formula; space group; case; functional; remark; result
Na8Al8Si9TeMo3O46; P-1; -; ML-r2SCAN meta-GGA; -; bulk modulus 95 GPa
NiMn3Sc2; R-3m; -; ML-r2SCAN meta-GGA; -; formation energy from the elements -0.21 eV atom⁻¹
Ti2CaMnO6; R3m; (10-10) facet; ML-r2SCAN meta-GGA; -; VBM depth below vacuum 4.76 eV
amorphous Zr42Se58; -; -; ML-r²SCAN+rVV10; a learned potential made the glass; Young's modulus 64 GPa